According to ML-r²SCAN, V₄SbGaO₂ in P6̄m2, #187 has a Poisson's coefficient ν of 0.29.
At the ML-r²SCAN level, RaBe₂N₂ in I4/mcm, #140 shows a Poisson's coefficient ν of 0.27.
According to ML-r²SCAN, Cu2Rh4ZnAl in P4/mmm has a Poisson's coefficient ν of 0.32.
At the ML-r²SCAN level, Mg3IrCu in Cmcm shows a Poisson's coefficient ν of 0.31.